Surrogate-model predictions

orthorhombic LiC (011) with a cubic RbCl (100) overlayer by ML-estimated r2SCAN+rVV10 -> interfacial work of separation 0.31 J m⁻²
Pm-3m CuAu3(111) on Pm-3m YAg(110) by ML-estimated r2SCAN+rVV10 -> interfacial work of separation 2.86 J m⁻²